Learned estimates of DFT results (not calculations):

With ML-r2SCAN+U, we obtain for CeVIrO6 (P-31c) a hole mass of 3.5 m_e. Calculations on C5H6RbN3O3 (P21/c) with ML-r2SCAN+rVV10 yield a hole mass of 13.9 m_e. Calculations on Fr2Cs3Rb4Pd3F21 (P-1) with ML-r2SCAN yield a hole mass of 33 m_e. With ML-r2SCAN, we obtain for CaZrO3 (Pm-3m) a hole mass of 1.35 m_e. Calculations on BaMo4O8(PO4)2 (I-42m) with ML-r2SCAN+rVV10 yield a hole mass of 5.4 m_e. Calculations on La(SbO3)3 (P21/c) with ML-r2SCAN+rVV10 yield a hole mass of 5.2 m_e. Calculations on C8H16Co2Te8Pt (P-1) with ML-r2SCAN+rVV10 yield a hole mass of 2.01 m_e. With ML-r2SCAN, we obtain for SrTi(AsO4)2 (P-3) a hole mass of 3.6 m_e. Calculations on W2Se3S (P3m1) with ML-r2SCAN+rVV10 yield a hole mass of 0.86 m_e. With ML-r2SCAN, we obtain for YAuRuH6 (F-43m) a hole mass of 2.17 m_e. With ML-r2SCAN+U, we obtain for Sr3Ni2O6 (R-3c) a hole mass of 5.0 m_e. Calculations on CsLi6TaO6 (R-3m) with ML-r2SCAN yield a hole mass of 2.06 m_e. With ML-r2SCAN, we obtain for Tl2OsO2F4 (P21/m) a hole mass of 7.3 m_e. Calculations on Au3Mg2SbS6 (C2/m) with ML-r2SCAN yield a hole mass of 0.69 m_e. With ML-r2SCAN+rVV10, we obtain for PuInPb4Br10 (Pnma) a hole mass of 8.5 m_e. With ML-r2SCAN, we obtain for V4SiSe4S4 (P1) a hole mass of 4.7 m_e.